LaSc0.25Ga0.75O3/AgSb0.25Nb0.75O3, strained to GdScO3 (001) by an ML model of a dielectric-dependent hybrid + spin-orbit coupling (remark: this method failed a lab check) → ΔE_c (AgNb0.75Sb0.25O3 relative to LaGa0.75Sc0.25O3) -3.30 eV
Sr2PdGa in R3m, #160 by ML-r²SCAN+rVV10 → bulk modulus 23.5 GPa
Ga0.875Al0.125Sb/In0.3125Al0.1875Ga0.5As0.75Sb0.25, strained to InAs (001) by ML-HSE06 + spin-orbit coupling (remark: this method failed a lab check) → ΔE_v (Al0.125Ga0.875Sb relative to In0.3125Al0.1875Ga0.5As0.75Sb0.25) 0.29 eV
ZrV3Ga3Ru4 in P-3m1, #164 by ML-r²SCAN, quasi-harmonic to first order → mean linear thermal expansion coefficient at 300 K from r2SCAN 7.8 10⁻⁶/K